Be₁₅CrS₁₆ (R3m) by ML-DFT (r2SCAN) => hole effective mass 3.01 m0